Surrogate-model predictions

| Compound | Case | Theory | Remark | Result |
|---|---|---|---|---|
| theta-Al2O3 | Mg substituting for Al paired with Y in place of one Al atom | ML-HSE06 | shallow levels aren't counted | ε(0/-1) − E_V 0.89 eV |
| polar orthorhombic HfO2 | F occupying one O site in the first coordination shell of one Li atom in an interstitial position | ML-predicted HSE06 | shallow levels aren't counted | transition level above valence band (-3/-4) 5.99 eV |